Ir0.6Si0.21B0.19 glass by ML-r2SCAN (remark: a learned potential made the glass; the modulus is about 15% above a fully relaxed glass's) → Young's modulus 165 GPa
amorphous P30W11Hf47S12 by ML-r2SCAN+rVV10 (remark: a learned potential made the glass) → Young's modulus 147 GPa
amorphous Nb33S36Te31 by ML-r2SCAN+rVV10 (remark: a learned potential made the glass) → Young's modulus 40.1 GPa
tantalum hafnium boron oxynitride glass (Hf/(Ta+Hf+B) = 0.42, B/(Ta+Hf+B) = 0.08, N/(N+O) = 0.51) by ML-r2SCAN+rVV10 (remark: a learned potential made the glass) → Young's modulus 151 GPa
amorphous C29Si71 at 2.608 g/cm³ by ML-r2SCAN+rVV10 (remark: a learned potential made the glass) → Young's modulus 181 GPa
silicon barium hafnium oxynitride glass (Ba/(Si+Ba+Hf) = 0.39, Hf/(Si+Ba+Hf) = 0.22, N/(N+O) = 0.38) by ML-r2SCAN+rVV10 (remark: a learned potential made the glass) → Young's modulus 75 GPa
Ge0.15Sb0.28Te0.57 glass by ML-r2SCAN+rVV10 (remark: a learned potential made the glass) → Young's modulus 22.0 GPa
amorphous Al62Si31Y7 oxide by ML-r2SCAN+rVV10 (remark: a learned potential made the glass) → Young's modulus 114 GPa